Surrogate-model predictions

Compound & Method & Remark & Work of separation [J/m²] \\
\hline
P6/mmm TaB2(10-12) on Pm-3m HfRu(100) & ML-predicted r2SCAN+rVV10 & - & 5.45 \\
Pmn2$_{1}$ Ag$_{3}$PS$_{4}$(100) on a P6$_{3}$/mmc GaS(0001) substrate & ML-predicted r2SCAN+rVV10 & - & 0.27 \\
Pm-3m CoGa(110) on a Pbam Ca$_{2}$SnO$_{4}$(101) substrate & ML-predicted r2SCAN+rVV10 & this method failed a lab check: work of separation & 1.06 \\
P4/mbm Ta$_{3}$B$_{2}$(100) on an I4$_{1}$/amd YSi$_{2}$(103) substrate & ML-predicted r2SCAN+rVV10 & - & 3.15 \\
Fm-3m BaTe(100) on an I-42d SiO$_{2}$(100) substrate & ML-predicted r2SCAN+rVV10 & - & 1.43 \\
I4/m Nb$_{21}$S$_{8}$(110) on a Ccce AuSn$_{4}$(001) substrate & ML-predicted r2SCAN+rVV10 & - & 3.01 \\
P6$_{3}$/mmc Ti$_{2}$GaN(0001) on a P6$_{3}$mc MoN(10-11) substrate & ML-predicted r2SCAN+rVV10 & - & 5.16 \\
Im-3m Nb(110) on R-3m KHoS2(10-14) & ML-predicted r2SCAN+rVV10 & this method failed a lab check: work of separation & 1.59 \\
Zr(0001) on B-ended AlB2(0001) (aluminium diboride structure) & ML-predicted r2SCAN+rVV10 & this method has passed no lab check, and failed one on pairs that react & 5.23 \\
Fm-3m Pd(111) on a Pm-3m PrCd(100) substrate & ML-predicted r2SCAN+rVV10 & - & 4.17 \\
P6$_{3}$/mmc Co(0001) on a Pnma GeSe(100) substrate & ML-predicted r2SCAN+rVV10 & this method failed a lab check: work of separation & 1.61 \\
Cmcm ZrSi(001) on I-42m Zr3GeO8(101) & ML-predicted r2SCAN+rVV10 & this method failed a lab check: work of separation & 1.78 \\
Cmcm CaTi$_{2}$O$_{4}$(001) on a Fm-3m NaCl(110) substrate & ML-predicted r2SCAN+rVV10 & this method failed a lab check: work of separation & 0.59 \\
P6/mmm VB$_{2}$(10-12) on a Fd-3m LiGa(110) substrate & ML-predicted r2SCAN+rVV10 & - & 2.77 \\
I4/mmm In(001) on a P-3m1 SnS$_{2}$(0001) substrate & ML-predicted r2SCAN+rVV10 & this method failed a lab check: work of separation & 0.44 \\
Fddd TiGe$_{2}$(010) on a P6$_{3}$/mmc AuSn(0001) substrate & ML-predicted r2SCAN+rVV10 & - & 2.04 \\
Pm-3m CuAu$_{3}$(110) on a Cmcm TiSi$_{2}$(010) substrate & ML-predicted r2SCAN+rVV10 & - & 2.91 \\
P-6m2 LiPd(0001) on a R-3m B(11-20) substrate & ML-predicted r2SCAN+rVV10 & this method failed a lab check: work of separation & 2.81 \\
Pmmn Cu3Al(100) on Pnma NiGe(001) & ML-predicted r2SCAN+rVV10 & - & 2.58 \\
Pbcn Mo$_{2}$C(010) on a P6$_{3}$/mmc PtSb(10-10) substrate & ML-predicted r2SCAN+rVV10 & - & 2.34 \\
Pnma Pt$_{2}$Ge$_{3}$(201) on an I4/mmm Sr$_{4}$As$_{2}$O(001) substrate & ML-predicted r2SCAN+rVV10 & this method failed a lab check: work of separation & 1.26 \\
I4/mcm Hf$_{2}$Si(211) on a R-3m KSmS$_{2}$(0001) substrate & ML-predicted r2SCAN+rVV10 & this method failed a lab check: work of separation & 0.35 \\
I4/mmm Tb2O2Te(101) on Pnma YCuS2(001) & ML-predicted r2SCAN+rVV10 & - & 0.87 \\
P2$_{1}$3 RhSi(110) on a P4/mmm MnIr(101) substrate & ML-predicted r2SCAN+rVV10 & - & 3.52 \\